CrGaSr in P-62m, hexagonal
functional: ML-r²SCAN, quasi-harmonic to first order
average linear CTE at 300 K (r2SCAN): 17.5 ×10⁻⁶ K⁻¹

N3Ti4 in I4/mmm, tetragonal
functional: ML-r2SCAN
αV/3 at 300 K: 6.2 ×10⁻⁶ K⁻¹

FrInSn in P4/nmm
functional: ML-r²SCAN, quasi-harmonic to first order
average linear CTE at 300 K (r2SCAN): 22.8 ×10⁻⁶ K⁻¹

Cr5GaSn2 in I4/mmm
functional: ML-r²SCAN, quasi-harmonic to first order
average linear CTE at 300 K (r2SCAN): 16.5 ×10⁻⁶ K⁻¹

CoGeMg in Amm2, orthorhombic
functional: ML-r²SCAN, quasi-harmonic to first order
average linear CTE at 300 K (r2SCAN): 14.0 ×10⁻⁶ K⁻¹

FeLaO3 in P63/mmc, hexagonal
functional: ML-r²SCAN, quasi-harmonic to first order
average linear CTE at 300 K (r2SCAN): 9.1 ×10⁻⁶ K⁻¹

CCu5Ge4Ta2 in C2, monoclinic
functional: ML-r2SCAN
αV/3 at 300 K: 11.0 ×10⁻⁶ K⁻¹

GeOPd in P422, tetragonal
functional: ML-r²SCAN, quasi-harmonic to first order
average linear CTE at 300 K (r2SCAN): 7.8 ×10⁻⁶ K⁻¹

Ga6ScZr6 in Immm, orthorhombic
functional: ML-r2SCAN
αV/3 at 300 K: 9.9 ×10⁻⁶ K⁻¹

MoZn7 in Im-3m, cubic
functional: ML-r2SCAN
αV/3 at 300 K: 15.8 ×10⁻⁶ K⁻¹

CaGa2Nd2O7 in Cc, monoclinic
functional: ML-r²SCAN, quasi-harmonic to first order
average linear CTE at 300 K (r2SCAN): 9.5 ×10⁻⁶ K⁻¹

Ag2GaZn in I-43m, cubic
functional: ML-r²SCAN, quasi-harmonic to first order
average linear CTE at 300 K (r2SCAN): 24.1 ×10⁻⁶ K⁻¹

Al2PrSi2 in I4/mmm, tetragonal
functional: ML-r2SCAN
αV/3 at 300 K: 13.3 ×10⁻⁶ K⁻¹

Ag2CdGeTe4 in R3m, rhombohedral
functional: ML-r²SCAN+rVV10
αV/3 at 300 K: 7.4 ×10⁻⁶ K⁻¹

Au5GaZn4 in P4/mmm, tetragonal
functional: ML-r²SCAN, quasi-harmonic to first order
average linear CTE at 300 K (r2SCAN): 20.8 ×10⁻⁶ K⁻¹

Al2Ga2RbS10ScZn2 in R3m, rhombohedral
functional: ML-r2SCAN
αV/3 at 300 K: 9.5 ×10⁻⁶ K⁻¹